Machine-learning estimates, not calculations

[estimated r²SCAN+rVV10] trigonal CaMg₂N₂(0001) on a hexagonal NaO(0001) substrate: ideal work of separation = 0.6 J/m²
[estimated r²SCAN+rVV10] Pbcn V2C(110) on P63/mmc Ti(0001): ideal work of separation = 5.1 J/m²
[estimated r²SCAN+rVV10] Pnnm Zr2Se(010) on Pm-3m TiTc(111): ideal work of separation = 3.7 J/m²
[estimated r²SCAN+rVV10] Cmcm BaPd(010) on P-3m1 BaMg2As2(10-11) (remark: this method failed a lab check: work of separation): ideal work of separation = 0.8 J/m²
[estimated r²SCAN+rVV10] tetragonal Co₂B(110) on a rock-salt LuN(100) substrate (remark: this method failed a lab check: work of separation): ideal work of separation = 2.8 J/m²
[estimated r²SCAN+rVV10] Al₃Sc(111)/TaN-terminated Ta₂N(1̄21̄1) (remark: this method has passed no lab check, and failed one on pairs that react): ideal work of separation = 3.1 J/m²
[estimated r²SCAN+rVV10] trigonal Ni₂In₃(101̄0) on an orthorhombic Cu₃Ge(001) substrate: ideal work of separation = 2.3 J/m²
[estimated r²SCAN+rVV10] trigonal MgBe₂N₂(0001) on an antifluorite K₂Te(111) substrate: ideal work of separation = 0.3 J/m²
[estimated r²SCAN+rVV10] tetragonal W₅Si₃(110) on a cubic Cu₃NbSe₄(110) substrate (remark: this method failed a lab check: work of separation): ideal work of separation = 1.9 J/m²
[estimated r²SCAN+rVV10] TiSi₂(001) (Cmcm) on a tetragonal PtS(101) substrate (remark: this method failed a lab check: work of separation): ideal work of separation = 2.1 J/m²
[estimated r²SCAN+rVV10] α-Pt₂Si(101) on a cubic Mo₃Ga(111) substrate: ideal work of separation = 4.5 J/m²
[estimated r²SCAN+rVV10] fcc Ag(110) on a rhombohedral Bi(011̄2) substrate: ideal work of separation = 1.3 J/m²
[estimated r²SCAN+rVV10] orthorhombic SrHfO₃(001) on a rhombohedral MoS₂(0001) substrate: ideal work of separation = 0.4 J/m²
[estimated r²SCAN+rVV10] cubic YPt₃(110) on a hexagonal WSe₂(0001) substrate (remark: this method failed a lab check: work of separation): ideal work of separation = 1.5 J/m²
[estimated r²SCAN+rVV10] Pm-3m CoAl(110) on P63/mmc PtSn(10-11): ideal work of separation = 2.8 J/m²
[estimated r²SCAN+rVV10] delafossite PtCoO₂(0001) on a rhombohedral CaCO₃(101̄1) substrate (remark: this method failed a lab check: work of separation): ideal work of separation = 1.5 J/m²